Rough figures, taken from calculations and perturbed at random

Q: What does approximate DFT-HSE06 give for B on Al's site next to Li on Al's site in wurtzite AlN (space group P63mc)?
A: The binding energy (positive if they attract) (B_Al(0) + Li_Al(0) → B_Al–Li_Al(0)) is 0.55 eV.

Q: What does approximate DFT-HSE06 give for a substitutional As impurity at the Si site neighboring a C vacancy in 4H-silicon carbide (space group P63mc, No. 186)?
A: The binding energy (positive if they attract) (As_Si(+1) + v_C(-1) → As_Si–v_C(0)) is 2.8 eV.

Q: What does approximate DFT-HSE06 give for a substitutional N impurity at the O site neighboring an O vacancy in cubic yttrium(III) oxide?
A: The binding energy (positive if they attract) (between neutral defects) is 2.31 eV.

Q: What does approximate DFT-HSE06 give for Al on Zr's site next to Y on Zr's site in HfZrO4 (space group Pc) (an ordered alloy)?
A: The binding energy (positive if they attract) (between neutral defects) is 0.92 eV.

Task: estimate the approximate DFT-HSE06 result for a substitutional Cd impurity at the Ga site neighboring a substitutional Te impurity at the P site in zincblende gallium(III) phosphide.
Answer: binding energy (positive if they attract) (Fermi level at the conduction band's bottom) 0.32 eV

Task: estimate the approximate DFT-HSE06 result for C on O's site next to Ta on Hf's site in monoclinic HfO2 (space group P21/c).
Answer: binding energy (positive if they attract) (C_O(+2) + Ta_Hf(+1) → C_O–Ta_Hf(+3)) 0.35 eV

Q: What does approximate DFT-HSE06 give for B on N's site next to Be on B's site in h-BN (space group P63/mmc) (remark: B_N–Be_B(+1) may not be converged; B_N(+1) may not be converged)?
A: The binding energy (positive if they attract) (B_N(+1) + Be_B(0) → B_N–Be_B(+1)) is 3.43 eV.

Task: estimate the approximate DFT-HSE06 result for a substitutional Y impurity at the Al site neighboring an Al vacancy in α-aluminium oxide (remark: the host may rearrange around Y_Al–v_Al(+3); Y_Al–v_Al can rearrange into a lower defect; v_Al(+2) can rearrange into a lower defect; the host may rearrange around v_Al(+2); v_Al can rearrange into a lower defect).
Answer: binding energy (positive if they attract) (Y_Al(+1) + v_Al(+2) → Y_Al–v_Al(+3)) 0.82 eV

Task: estimate the approximate DFT-HSE06 result for In on a lattice site neighboring S on a lattice site in alpha-germanium.
Answer: binding energy (positive if they attract) (Fermi level at mid-gap) 0.87 eV

Task: estimate the approximate DFT-HSE06 result for a substitutional Al impurity at the Zn site neighboring the H interstitial in sphalerite zinc telluride.
Answer: binding energy (positive if they attract) (Al_Zn(+1) + H_i(-1) → Al_Zn–H_i(0)) 0.75 eV

Task: estimate the approximate DFT-HSE06 result for a substitutional C impurity at the O site neighboring a substitutional Ca impurity at the Zr site in baddeleyite (zirconium oxide).
Answer: binding energy (positive if they attract) (C_O(-2) + Ca_Zr(-2) → C_O–Ca_Zr(-4)) -1.45 eV

Task: estimate the approximate DFT-HSE06 result for a substitutional Mg impurity at the Zn site neighboring a Zn-on-Ga antisite in monoclinic IGZO (space group P2/m, No. 10) (compositionally ordered alloy).
Answer: binding energy (positive if they attract) (between neutral defects) 0.3 eV

Task: estimate the approximate DFT-HSE06 result for a substitutional Ca impurity at the Ga site neighboring a substitutional N impurity at the O site in beta-gallia (remark: Ca_Ga–N_O(+1) has rearranged away from the named sites; the host may rearrange around Ca_Ga–N_O(+1)).
Answer: binding energy (positive if they attract) (Ca_Ga(-1) + N_O(+2) → Ca_Ga–N_O(+1)) 1.15 eV

Task: estimate the approximate DFT-HSE06 result for a substitutional Ge impurity at the In site neighboring the F interstitial in cubic indium sesquioxide (remark: Ge_In–F_i can rearrange into a lower defect; F_i(+1) can rearrange into a lower defect; F_i can rearrange into a lower defect).
Answer: binding energy (positive if they attract) (Fermi level at the host's own trapped hole's level) 0.1 eV

Task: estimate the approximate DFT-HSE06 result for Au on a lattice site neighboring the Mn interstitial in c-silicon.
Answer: binding energy (positive if they attract) (Fermi level at the valence band's top) 0.72 eV

Task: estimate the approximate DFT-HSE06 result for O on C's site next to interstitial C in C (space group Fd-3m).
Answer: binding energy (positive if they attract) (O_C(0) + C_i(0) → O_C–C_i(0)) 9.71 eV

Task: estimate the approximate DFT-HSE06 result for La on Zr's site next to interstitial H in ZrSiO4 (space group I41/amd).
Answer: binding energy (positive if they attract) (Fermi level at mid-gap) 0.25 eV

Task: estimate the approximate DFT-HSE06 result for a substitutional Sn impurity at the In site neighboring a substitutional Sn impurity at the In site in cubic indium(III) phosphide (space group F-43m, No. 216).
Answer: binding energy (positive if they attract) (between neutral defects) 0.2 eV

Q: What does approximate DFT-HSE06 give for a substitutional C impurity at the S site neighboring a substitutional Re impurity at the W site in 2H-tungsten disulphide (space group P63/mmc, No. 194) (remark: the donor level of Re_W is probably too deep)?
A: The binding energy (positive if they attract) (C_S(-1) + Re_W(+1) → C_S–Re_W(0)) is 0.6 eV.

Q: What does approximate DFT-HSE06 give for a substitutional F impurity at the O site neighboring a substitutional N impurity at the O site in tetragonal rutile stannic oxide (remark: F_O–N_O(+6) can rearrange into a lower defect; F_O–N_O(+6) may not be converged; the host may rearrange around F_O–N_O(+6); N_O(+5) can rearrange into a lower defect; N_O(+5) may not be converged; the host may rearrange around N_O(+5))?
A: The binding energy (positive if they attract) (Fermi level at the valence band's top) is -1.1 eV.

Q: What does approximate DFT-HSE06 give for a substitutional Be impurity at the Ga site neighboring a Ga vacancy in wurtzite gallium(III) nitride (space group P63mc, No. 186) (remark: Be_Ga–v_Ga can rearrange into a lower defect)?
A: The binding energy (positive if they attract) (Be_Ga(-1) + v_Ga(0) → Be_Ga–v_Ga(-1)) is 0.57 eV.

Task: estimate the approximate DFT-HSE06 result for a substitutional Be impurity at the Ga site neighboring a Ga-on-Sb antisite in cubic gallium antimonide (remark: Ga_Sb(0) may not be converged).
Answer: binding energy (positive if they attract) (between neutral defects) -0.21 eV

Task: estimate the approximate DFT-HSE06 result for Sn on Zn's site next to a vacancy of Zn in wurtzite ZnO (space group P63mc).
Answer: binding energy (positive if they attract) (between neutral defects) 5.14 eV

Task: estimate the approximate DFT-HSE06 result for a substitutional Al impurity at the La site neighboring a substitutional Si impurity at the La site in hexagonal lanthanum(III) oxide (space group P-3m1, No. 164).
Answer: binding energy (positive if they attract) (between neutral defects) -0.19 eV